Surrogate-model predictions

## I-43m Pd16S7(110) on Pnnm Pd2B(010)
ML-estimated r2SCAN+rVV10 results
work of separation: 3.28 J/m²

## P213 PtAl(110)/P-62m Pd2Ge(10-10) stack
ML-estimated r2SCAN+rVV10 results
work of separation: 3.07 J/m²

## R-3c Ni3C(01-12)/Pnma PtSi(101) stack
ML-estimated r2SCAN+rVV10 results
work of separation: 3.68 J/m²

## Pnma Ni2Si(001)/P63/mmc Lu(10-11) stack
ML-estimated r2SCAN+rVV10 results
work of separation: 4.08 J/m²

## Im-3m Li(110) on P31c Si3N4(10-10)
ML-estimated r2SCAN+rVV10 results
remark: this method failed a lab check: work of separation
work of separation: 2.68 J/m²

## Pm-3m BaSnO3(100)/Pna21 BiInO3(110) stack
ML-estimated r2SCAN+rVV10 results
work of separation: 1.44 J/m²

## Ir(111) on ZnTiO3(10−14) (ilmenite structure)
ML-estimated r2SCAN+rVV10 results
remark: this method failed a lab check: a work of adhesion's change between two substrates
work of separation: 1.44 J/m²

## P21/m Ir4Si5(001)/P63/mmc Ti2AlC(0001) stack
ML-estimated r2SCAN+rVV10 results
work of separation: 4.62 J/m²